Ru2Si/ZnO(0001) interface by ML-r2SCAN with HSE06 band edges (remark: this method failed a lab check) → electron barrier -0.5 eV
NaAl5Sb5I (R3m) by ML-hybrid DFT (HSE06) → predicted band gap 1.6 eV
MgSe3Zn2 (Cc) by ML-HSE06+D3 → predicted band gap 2.8 eV
Mo2Re (P-3m1), (10-11) surface by ML-r2SCAN+rVV10 → surface energy 3.6 J/m2
Br6CaLi4 (R-3c) by ML-DFT (r2SCAN) → shear modulus 13 GPa
Ba21CdO36Sn7 (P-1), at 300 K by ML-DFT (r2SCAN) → isotopically pure lattice thermal conductivity 1.4 W/(m K)
Al2Zn2Se2S3 (R-3), (01-12) surface, from the bulk band edges by ML-hybrid DFT (HSE06) → ionization energy 6.7 eV
CsCuTe (R-3) by ML-r2SCAN+rVV10 → bulk modulus 19 GPa
amorphous Si46Sr27Al22Ca5 oxide by ML-DFT (r2SCAN) (remark: a learned potential made the glass) → static dielectric constant 8
K/AlGaN2(10-10) interface by ML-DFT (r2SCAN) → interface energy 1.6 J/m²
ordered GaSb0.25P0.75 (Pmn21), point defect Ga(Sb) by ML-r2SCAN with HSE06 band edges (remark: further charges may be stable) → transition level above valence band (0/-1) 0.3 eV
Ba4GeO8Ru (Cmmm) by ML-r2SCAN+U → predicted band gap 0.6 eV